Estimates from a network trained on simulations for materials that may not exist (not calculations):

Compound & Symmetry & Theory & Remark & top zone-centre optical mode [cm^-1] \\
\hline
Pb$_{5}$Rh$_{4}$La$_{6}$Se$_{8}$O$_{36}$ & C2/c, no. 15 & ML-r2SCAN & without LO-TO splitting & 812 \\